Within ML-DFT (r2SCAN), AgSn2(PO4)3 [R-3] is found to have a m_e* of 0.48 m_0.